Surrogate-model predictions

With ML-estimated r²SCAN+rVV10, we obtain for hafnium disilicide (021) [Cmcm] with a Cu6Sn5(001) [C2/c] overlayer a work of separation of 1.91 J/m².
With ML-estimated r²SCAN+rVV10, we obtain for zirconia(110) [Fm-3m] with a LiGa(110) [Fd-3m] overlayer (remark: this method failed a lab check: work of separation) a work of separation of 1.5 J/m².
Calculations on chromium(110) [Im-3m] with a Ta6S(001) [C2/c] overlayer with ML-estimated r²SCAN+rVV10 yield a work of separation of 4.29 J/m².
With ML-estimated r²SCAN+rVV10, we obtain for YZn(110) [Pm-3m] with a Cu6Sn5(100) [C2/c] overlayer a work of separation of 2.4 J/m².
Calculations on Ti8Se3(001) [C2/m] with a praseodymium dihydride (111) [Fm-3m] overlayer with ML-estimated r²SCAN+rVV10 yield a work of separation of 1.83 J/m².
Calculations on Fm-3m Au(111) on Cmcm YGe(001) with ML-estimated r²SCAN+rVV10 yield a work of separation of 2.16 J/m².
With ML-estimated r²SCAN+rVV10, we obtain for CoPt(101) [P4/mmm] with an yttrium disilicide (103) [I41/amd] overlayer a work of separation of 3.27 J/m².
Calculations on ZrPtGe(001) [Pnma] with a CuMnAs(001) [P4/nmm] overlayer with ML-estimated r²SCAN+rVV10 yield a work of separation of 3.25 J/m².
With ML-estimated r²SCAN+rVV10, we obtain for zinc germanium arsenide (110) [I-42d] with a strontium pyroniobate (010) [Cmc21] overlayer a work of separation of 0.75 J/m².
With ML-estimated r²SCAN+rVV10, we obtain for aluminum phosphide (100) [F-43m] with a barium tritelluride (001) [P-421m] overlayer a work of separation of 1.73 J/m².
Calculations on ruthenium(0001) [P63/mmc] with a SrHg(111) [Pm-3m] overlayer with ML-estimated r²SCAN+rVV10 yield a work of separation of 2.27 J/m².
With ML-estimated r²SCAN+rVV10, we obtain for silver gallium telluride (103) [I-42d] with a niobium diboride (11-20) [P6/mmm] overlayer (remark: this method failed a lab check: work of separation) a work of separation of 1.46 J/m².
With ML-estimated r²SCAN+rVV10, we obtain for bismuth sulfide (100) [Pnma] with a copper indium sulfide (110) [I-42d] overlayer a work of separation of 0.45 J/m².
With ML-estimated r²SCAN+rVV10, we obtain for SRO(010) [Pnma] with a Hf5Ge3(10-10) [P63/mcm] overlayer a work of separation of 4.92 J/m².
Calculations on potassium peroxide (110) [Cmce] with a hafnium(10-10) [P63/mmc] overlayer with ML-estimated r²SCAN+rVV10 (remark: this method failed a lab check: work of separation) yield a work of separation of 4.62 J/m².
Calculations on titanium cobalt antimonide (110) [F-43m] with a NbRu(110) [P4/mmm] overlayer with ML-estimated r²SCAN+rVV10 (remark: this method failed a lab check: work of separation) yield a work of separation of 3.92 J/m².
With ML-estimated r²SCAN+rVV10, we obtain for copper dialuminide (101) [I4/mcm] with a zirconium disilicide (001) [Cmcm] overlayer a work of separation of 2.18 J/m².
With ML-estimated r²SCAN+rVV10, we obtain for dimolybdenum carbide (101) [Pbcn] with a dihafnium silicide (211) [I4/mcm] overlayer a work of separation of 4.23 J/m².
With ML-estimated r²SCAN+rVV10, we obtain for molybdenum(110) [Im-3m] with a VRh3(110) [Pm-3m] overlayer a work of separation of 4.99 J/m².
With ML-estimated r²SCAN+rVV10, we obtain for P63mc MoN(10-10) on P4/nmm ThOTe(001) (remark: this method failed a lab check: work of separation) a work of separation of 0.67 J/m².
Calculations on YCo5(10-10) [P6/mmm] with an yttrium monoselenide (100) [Fm-3m] overlayer with ML-estimated r²SCAN+rVV10 yield a work of separation of 2.72 J/m².
With ML-estimated r²SCAN+rVV10, we obtain for molybdenum ditelluride (0001) [P63/mmc] with a SrMg2N2(0001) [P-3m1] overlayer a work of separation of 0.6 J/m².
With ML-estimated r²SCAN+rVV10, we obtain for TmTl(110) [Pm-3m] with a cobalt monosilicide (110) [P213] overlayer a work of separation of 2.58 J/m².
Calculations on Rb2P3(111) [Fmmm] with an iron(II) fluoride (110) [P42/mnm] overlayer with ML-estimated r²SCAN+rVV10 yield a work of separation of 0.79 J/m².